# Neural-network predictions for known or invented materials

[ML-DFT-r2SCAN] amorphous Ge49Zn38W13 oxide (remark: a learned potential made the glass): εs = 10